PtTe2(0001)/TiAlN2(001) [rock salt (100)] junction / ML-r2SCAN+rVV10 (remark: this method failed a lab check) / work of separation per unit area: 1.29 J m⁻²